A fitted model's guesses for real and hypothetical materials (not first-principles results)

[ML-r²SCAN+rVV10 with HSE06 band edges] ML h-BN/NiSi2(110) interface (remark: this method failed a lab check): Schottky barrier Φn = 3.38 eV
[ML-r²SCAN] Ge(111)–LuSi interface: interface energy per unit area = 0.27 J/m2
[ML-r²SCAN] SnWNi2 (Cmcm, No. 63): formation energy from the elements = 0.04 eV atom⁻¹
[ML-r²SCAN] Ba3SrGe2O6 (P-3m1): hole effective mass = 1.07 m_0
[ML-RPBE] BPtTe (P213), (210) surface: RPBE ΔE_ads(*N) = 0.32 eV
[ML-r²SCAN+rVV10] NbTaGe2As6 (C2/m, No. 12): predicted bandgap = 0.00 eV
[ML-r²SCAN+rVV10 with HSE06 band edges] La2SiO5(100)–Al(111) interface: Schottky barrier Φn = 1.89 eV
[ML-r²SCAN] SnAl7Ga2Rh8 (P4/nmm, No. 129): formation energy from the elements = -0.97 eV atom⁻¹